crystal & functional & remark & result \\
\hline
β-Ga$_{0.5}$Al$_{1.5}$O$_3$/β-Al$_{0.25}$In$_{0.5}$Ga$_{1.25}$O$_3$, pseudomorphic on β-AlIn$_{0.25}$Ga$_{0.75}$O$_3$($\bar{2}$01) & an ML model of a dielectric-dependent hybrid with spin–orbit coupling & this method failed a lab check & valence band offset E$_v$(β-Al$_{1.5}$Ga$_{0.5}$O$_3$) − E$_v$(β-Al$_{0.25}$In$_{0.5}$Ga$_{1.25}$O$_3$) -0.8 eV \\
PbTiO$_3$/Ag$_{0.5}$Na$_{0.5}$TaO$_3$, pseudomorphic on SrTiO$_3$(001) & an ML model of a dielectric-dependent hybrid with spin–orbit coupling & this method failed a lab check & valence band offset E$_v$(PbTiO$_3$) − E$_v$(Na$_{0.5}$Ag$_{0.5}$TaO$_3$) 0.7 eV \\
β-AlGaO3/β-Al1.5Ga0.5O3 on β-Al1.5In0.25Ga0.25O3(010) & an ML model of a dielectric-dependent hybrid with spin–orbit coupling & this method failed a lab check & valence band offset E$_v$(β-AlGaO$_3$) − E$_v$(β-Al$_{1.5}$Ga$_{0.5}$O$_3$) 0.1 eV \\
β-Al$_{1.25}$In$_{0.5}$Ga$_{0.25}$O$_3$/β-Al$_{0.25}$In$_{0.25}$Ga$_{1.5}$O$_3$, pseudomorphic on β-Ga$_2$O$_3$($\bar{2}$01) & an ML model of a dielectric-dependent hybrid with spin–orbit coupling & this method failed a lab check & valence band offset E$_v$(β-Al$_{1.25}$In$_{0.5}$Ga$_{0.25}$O$_3$) − E$_v$(β-Al$_{0.25}$In$_{0.25}$Ga$_{1.5}$O$_3$) 0.0 eV \\
KNbO$_3$/PbGeO$_3$, pseudomorphic on NdGaO$_3$(001) & an ML model of a dielectric-dependent hybrid with spin–orbit coupling & this method failed a lab check & valence band offset E$_v$(KNbO$_3$) − E$_v$(PbGeO$_3$) -0.9 eV \\
Pb$_{0.5}$Ca$_{0.5}$HfO$_3$/KNbO$_3$, pseudomorphic on Ca$_{0.5}$Pb$_{0.5}$Zr$_{0.5}$Sn$_{0.5}$O$_3$(001) & an ML model of a dielectric-dependent hybrid with spin–orbit coupling & this method failed a lab check & valence band offset E$_v$(Ca$_{0.5}$Pb$_{0.5}$HfO$_3$) − E$_v$(KNbO$_3$) 0.8 eV \\
SrZrO3/Sr0.5Pb0.5HfO3 on PrScO3(001) & an ML model of a dielectric-dependent hybrid with spin–orbit coupling & this method failed a lab check & valence band offset E$_v$(SrZrO$_3$) − E$_v$(Sr$_{0.5}$Pb$_{0.5}$HfO$_3$) -1.3 eV \\
K$_{0.5}$Ag$_{0.5}$Ta$_{0.5}$Nb$_{0.5}$O$_3$/Sr$_{0.5}$Ba$_{0.5}$TiO$_3$, pseudomorphic on KTaO$_3$(001) & an ML model of a dielectric-dependent hybrid with spin–orbit coupling & this method failed a lab check & valence band offset E$_v$(K$_{0.5}$Ag$_{0.5}$Ta$_{0.5}$Nb$_{0.5}$O$_3$) − E$_v$(Ba$_{0.5}$Sr$_{0.5}$TiO$_3$) 0.0 eV \\
SrZrO$_3$/Na$_{0.5}$K$_{0.5}$SbO$_3$, pseudomorphic on BaTi$_{0.25}$Ge$_{0.75}$O$_3$(001) & an ML model of a dielectric-dependent hybrid with spin–orbit coupling & this method failed a lab check & valence band offset E$_v$(SrZrO$_3$) − E$_v$(K$_{0.5}$Na$_{0.5}$SbO$_3$) 0.2 eV \\
β-Al0.75Ga1.25O3/β-AlIn0.5Ga0.5O3 on β-AlIn0.5Ga0.5O3(010) & an ML model of a dielectric-dependent hybrid with spin–orbit coupling & this method failed a lab check & valence band offset E$_v$(β-Al$_{0.75}$Ga$_{1.25}$O$_3$) − E$_v$(β-AlIn$_{0.5}$Ga$_{0.5}$O$_3$) 0.1 eV \\
SrTi$_{0.25}$Hf$_{0.75}$O$_3$/Ba$_{0.5}$Sr$_{0.5}$Zr$_{0.75}$Sn$_{0.25}$O$_3$, pseudomorphic on BaZrO$_3$(001) & an ML model of a dielectric-dependent hybrid with spin–orbit coupling & this method failed a lab check & valence band offset E$_v$(SrHf$_{0.75}$Ti$_{0.25}$O$_3$) − E$_v$(Ba$_{0.5}$Sr$_{0.5}$Zr$_{0.75}$Sn$_{0.25}$O$_3$) 0.3 eV \\
Ca$_{0.5}$Pb$_{0.5}$Hf$_{0.25}$Sn$_{0.75}$O$_3$/SrSnO$_3$, pseudomorphic on LaScO$_3$(001) & an ML model of a dielectric-dependent hybrid with spin–orbit coupling & this method failed a lab check & valence band offset E$_v$(Ca$_{0.5}$Pb$_{0.5}$Hf$_{0.25}$Sn$_{0.75}$O$_3$) − E$_v$(SrSnO$_3$) 1.4 eV \\
Ca$_{0.5}$Ba$_{0.5}$ZrO$_3$/BaTiO$_3$, pseudomorphic on Ba$_{0.5}$Ca$_{0.5}$ZrO$_3$(001) & an ML model of a dielectric-dependent hybrid with spin–orbit coupling & this method failed a lab check & valence band offset E$_v$(Ba$_{0.5}$Ca$_{0.5}$ZrO$_3$) − E$_v$(BaTiO$_3$) -0.9 eV \\
KNb0.75Sb0.25O3/La0.5Bi0.5GaO3 on LSAT(001) & an ML model of a dielectric-dependent hybrid with spin–orbit coupling & this method failed a lab check & valence band offset E$_v$(KNb$_{0.75}$Sb$_{0.25}$O$_3$) − E$_v$(La$_{0.5}$Bi$_{0.5}$GaO$_3$) -1.0 eV \\
YSc$_{0.75}$Ga$_{0.25}$O$_3$/KNb$_{0.5}$Ta$_{0.5}$O$_3$, pseudomorphic on NaTaO$_3$(001) & an ML model of a dielectric-dependent hybrid with spin–orbit coupling & this method failed a lab check & valence band offset E$_v$(YGa$_{0.25}$Sc$_{0.75}$O$_3$) − E$_v$(KTa$_{0.5}$Nb$_{0.5}$O$_3$) 0.0 eV \\
KTaO$_3$/YSc$_{0.5}$Al$_{0.5}$O$_3$, pseudomorphic on PbZr$_{0.5}$Hf$_{0.5}$O$_3$(001) & an ML model of a dielectric-dependent hybrid with spin–orbit coupling & this method failed a lab check & valence band offset E$_v$(KTaO$_3$) − E$_v$(YAl$_{0.5}$Sc$_{0.5}$O$_3$) 0.2 eV \\